ML estimates for possibly hypothetical materials (not simulated directly).

ML-r2SCAN predicts that HfNi on a-HfO₂ (remark: a learned potential made the glass; this method failed a lab check) has an effective work function of 3.6 eV.